Machine-learning estimates

formula & symmetry & system & theory & formation enthalpy [eV] \\
\hline
BaLaSbO$_{5}$ & Pnma & neutral vacant O site, O-rich & ML-r2SCAN & 3.43 \\
PrB$_{3}$O$_{6}$ & C2/c & neutral vacant Pr site, Pr-rich & ML-r2SCAN & 15.07 \\